# ML estimates for known or invented materials (not first-principles results)

Task: estimate the ML-DFT-r2SCAN result for triclinic MoO8Sb2(010) (space group P-1).
Answer: valence band maximum below the vacuum level 8.36 eV

Q: What does ML-r2SCAN+rVV10 give for tetragonal AgBaSb(116) (space group I41md)?
A: The valence band maximum below the vacuum level is 3.60 eV.

Task: estimate the ML-r2SCAN+rVV10 result for monoclinic C2H8BiGeNS4(001) (space group P21).
Answer: valence band maximum below the vacuum level 5.64 eV

Q: What does ML-DFT-r2SCAN give for orthorhombic Bi2Cd(100) (space group Pna21)?
A: The valence band maximum below the vacuum level is 4.43 eV.

Q: What does ML-DFT-r2SCAN give for the (101) surface of BaSrTi6PbO15 (space group P21)?
A: The valence band maximum below the vacuum level is 6.10 eV.

Task: estimate the ML-DFT-r2SCAN result for monoclinic LaO5PrZn2(110) (space group C2/c) (remark: 4f levels left out).
Answer: valence band maximum below the vacuum level 5.07 eV

Task: estimate the ML-r2SCAN+rVV10 result for tetragonal BCuTe2(102) (space group I4122).
Answer: valence band maximum below the vacuum level 4.83 eV

Task: estimate the ML-DFT-r2SCAN result for the (110) surface of CuAlSi2N4 (space group I-4).
Answer: valence band maximum below the vacuum level 4.98 eV

Q: What does ML-r2SCAN+U give for monoclinic Co3Cu3O8Ti(001) (space group P21)?
A: The valence band maximum below the vacuum level is 5.34 eV.

Q: What does ML-DFT-r2SCAN give for beta-MnO5Te2(010)?
A: The valence band maximum below the vacuum level is 5.17 eV.

Task: estimate the ML-DFT-r2SCAN result for orthorhombic Ho2O4Pd(100) (space group Cmce) (remark: 4f levels left out).
Answer: valence band maximum below the vacuum level 5.65 eV

Task: estimate the ML-DFT-r2SCAN result for monoclinic GaO8Ti2V(010) (space group Pc).
Answer: valence band maximum below the vacuum level 7.86 eV